Estimated by a model fitted to DFT

## film of Ibam V6Si5(110) on Fd-3m HfW2(111)
ML-r2SCAN+rVV10 results
ideal work of separation: 5.2 J/m^2

## Pm-3m Ni3Si(111) on P-62m CaAgAs(10-10)
ML-r2SCAN+rVV10 results
remark: this method failed a lab check: work of separation
ideal work of separation: 2.4 J/m^2

## film of I4/mcm Fe2B(101) on I41md NbAs(001)
ML-r2SCAN+rVV10 results
ideal work of separation: 4.5 J/m^2

## film of Im-3m W(110) on P63/mmc Ho(0001)
ML-r2SCAN+rVV10 results
ideal work of separation: 3.6 J/m^2

## P63/mcm Zr5Ge3(0001) on R-3m KNdS2(0001)
ML-r2SCAN+rVV10 results
remark: this method failed a lab check: work of separation
ideal work of separation: 0.8 J/m^2

## film of Fm-3m Al(110) on P63/m Nb3S4(11-20)
ML-r2SCAN+rVV10 results
ideal work of separation: 1.2 J/m^2

## film of P-3m1 Hf2N2S(0001) on R-3m B6As(0001)
ML-r2SCAN+rVV10 results
ideal work of separation: 2.6 J/m^2

## film of Pna21 ZnSiN2(010) on P-3m1 Rb2PtC2(10-10)
ML-r2SCAN+rVV10 results
ideal work of separation: 0.7 J/m^2